None of the values below was calculated or measured; each is a machine-learned estimate of what the named method would yield. Some random noise has been added.

The surrogate HSE06 functional places the total binding energy for the vacancy-centred C3BiV cluster in diamond-cubic germanium (remark: all defects neutral) at about 2.27 eV.
Going by surrogate HSE06, the binding energy (positive if they attract) (between neutral defects) for Mg on Si's site next to Sc on Zr's site in ZrSiO4 (I41/amd) should be -0.4 eV.
The surrogate HSE06 value of the sequential binding energy (energy with which the preformed neutral cluster holds one further neutral interstitial) for a vacancy whose nearest neighbours include two Si in germanium after capturing the hydrogen interstitial is 2.2 eV.
Surrogate HSE06 | a cluster of four P substituted next to a vacancy in silicon (Si) after capturing the sodium interstitial (remark: all defects neutral) | interstitial trapping energy | about 3.17 eV
When a W dopant on an Al site neighboring interstitial Cu (W_Al–Cu_i) in B3 AlAs is treated with surrogate HSE06, the binding energy (positive if they attract) (between neutral defects) is 1.20 eV.
Within surrogate HSE06, the association energy for neutral pair from neutral constituents (energy released on pairing) for the complex formed by sulfur on the germanium site and tantalum on the silicon site in zinc-blende SiGe (ordered arrangement of the alloy atoms) comes to 1.6 eV.
With the surrogate HSE06 functional, the interstitial detachment energy (cost of moving the added interstitial far from the cluster, all species neutral) for the Pt_i defect held at the Sn2V complex in diamond-cubic germanium (Fd-3m) works out to about 3.28 eV.
In this work, the segregation energy (final minus initial energy as the dopant leaves the semiconductor interior for the best interface site) for interstitial titanium where Pd₅In₃ meets Si(111) (remark: an idealized interface) at the surrogate r2SCAN level is -1.2 eV.
For the interfacial work of separation of an interface holding oxygen at a coverage of 0.38 ML between CuZn(110) and A-type sesquioxide-type La₂O₃(0001) (remark: not checked against measurements), surrogate r2SCAN yields about 0.93 J m⁻².
The surrogate r2SCAN energy of segregation (dopant at the optimal interface site minus dopant in the semiconductor) for one carbon atom in place of a host Ge atom at the Ge(110) face beneath a layer of Y₃Si₅ (remark: an idealized interface) is -1.16 eV.
For the pairing energy for neutral pair from neutral constituents (positive means attraction) for the complex formed by C substituting for O and Na at an interstitial site (C_{O}–Na_{i}) in antiferrodistortive SrTiO3, the surrogate HSE06 value is 2.4 eV.
For the association energy (positive = bound) for neutral pair from neutral constituents of arsenic incorporated on the germanium sublattice neighboring vanadium incorporated on the germanium sublattice in zinc-blende Si<sub>0.5</sub>Ge<sub>0.5</sub> (alloy in an ordered configuration), surrogate HSE06 yields 0.32 eV.
